Task: estimate the ML-r²SCAN result for BaNb4O11 (P6322, #182).
Answer: valence-band density-of-states effective mass 5 mₑ

Task: estimate the ML-r²SCAN result for RbEu(SO4)2 (C2/m, #12).
Answer: valence-band density-of-states effective mass 8 mₑ

Task: estimate the ML-r2SCAN+rVV10 result for CuSnH3 (C2/m, #12).
Answer: valence-band density-of-states effective mass 1.6 mₑ

Q: What does ML-r²SCAN give for Rb2K2P2O7 (C2/m, #12)?
A: The valence-band density-of-states effective mass is 11 mₑ.

Q: What does ML-r2SCAN+rVV10 give for C16H8F6O2 (P21/c, #14)?
A: The valence-band density-of-states effective mass is 8 mₑ.

Task: estimate the ML-r2SCAN+rVV10 result for In2PuO2Br2 (C2/m, #12).
Answer: valence-band density-of-states effective mass 2.1 mₑ

Task: estimate the ML-r²SCAN result for MgPdP2O7 (P21, #4).
Answer: valence-band density-of-states effective mass 6 mₑ

Q: What does ML-r2SCAN+rVV10 give for CsGaSb4 (Pnma)?
A: The valence-band density-of-states effective mass is 1.0 mₑ.

Q: What does ML-r2SCAN+rVV10 give for Cs3Sr2PaS6 (C2/m, #12)?
A: The valence-band density-of-states effective mass is 6 mₑ.

Q: What does ML-r2SCAN+U give for K2Si2CoO6 (C2/m, #12)?
A: The valence-band density-of-states effective mass is 11 mₑ.

Task: estimate the ML-r2SCAN+U result for Ca2MnSbO6 (C2/m, #12).
Answer: valence-band density-of-states effective mass 2.7 mₑ

Task: estimate the ML-r2SCAN+rVV10 result for S14H12Cl2Te2 (C2/c, #15).
Answer: valence-band density-of-states effective mass 5 mₑ